Output of a DFT surrogate for materials that may not exist (not calculations)

With ML-DFT-r2SCAN, we obtain for the (331) facet of orthorhombic HfTa₈BGa₂ (Cccm) a surface formation energy of 2.46 J m⁻².
With ML-r²SCAN with HSE06 band edges, we obtain for Ge on Si's site in Cu2CdSiTe2S2 (Fmm2) (in the growth that favours it most) (remark: further charges may be stable) a ΔH_f (E_F = E_VBM + E_g/2) of 0.18 eV.
With ML-DFT-HSE06, we obtain for orthorhombic WSr₃N₄ (C222₁) an estimated bandgap energy of 3.13 eV.
Calculations on the InₓGa₁₋ₓAs (x = 0.5625)/ZnₓCd₁₋ₓTe (x = 0.8125) heterojunction (substrate: InP(110)) with ML-HSE06 + spin-orbit coupling (remark: this method failed a lab check) yield a conduction-band offset (Zn₀.₈₁₂₅Cd₀.₁₈₇₅Te minus In₀.₅₆₂₅Ga₀.₄₃₇₅As) of 1.19 eV.
With ML-DFT-r2SCAN, we obtain for a-SiCNH (atomic ratio Si:C:N:H = 20:19:11:50, mass density 2.344 g cm⁻³) (remark: a learned potential made the glass) a DC dielectric constant of 6.52.
With ML-r²SCAN on a learned potential's paths, we obtain for vanadium vacancy hopping in tetragonal VIn₂ (I4₁/amd) (path: the easiest) a migration energy ΔE_m of 1.59 eV.
Calculations on the (101) facet of orthorhombic CuZnSi₂O₆ (Pmm2) with ML-DFT-r2SCAN yield a surface formation energy of 0.72 J m⁻².
Calculations on Zr₀.₃₈Ge₀.₃₇In₀.₂₅ metallic glass with ML-DFT-r2SCAN (remark: a learned potential made the glass) yield a DC dielectric constant of 21.0.